Estimates for ideal, clean interfaces

## P63/mmc Ru(10-10) on Cmmm BiTi8O7(010)
surrogate r²SCAN+rVV10 results
work of interfacial separation: 3.7 J/m^2

## W2B(101)/BaH2(011) stack
surrogate r²SCAN+rVV10 results
remark: this method failed a lab check: work of separation
work of interfacial separation: 1.9 J/m^2